YSn₃/ZnTe (001) Schottky junction / ML-r2SCAN meta-GGA / interfacial energy γ: -0.21 J m⁻²
MgLa/InGaAs₂ (001) Schottky junction / ML-r2SCAN meta-GGA / interfacial energy γ: -2.37 J m⁻²
V₃Ge/Si (111) Schottky junction, with interfacial Hf / ML-r2SCAN meta-GGA / interfacial energy γ: 0.19 J m⁻²
Sn on ZnSe(110) / ML-r2SCAN meta-GGA / interfacial energy γ: 0.45 J m⁻²
LaZn₄/O-terminated diamond (111) Schottky junction / ML-r2SCAN meta-GGA / interfacial energy γ: -4.36 J m⁻²
TiB/InP (110) Schottky junction / ML-r2SCAN meta-GGA / interfacial energy γ: 0.90 J m⁻²
AuCu/In₂AsP (001) Schottky junction / ML-r2SCAN meta-GGA / interfacial energy γ: 0.64 J m⁻²
VPt2 on β-Ga2O3(-201) / ML-r2SCAN meta-GGA / interfacial energy γ: 1.62 J m⁻²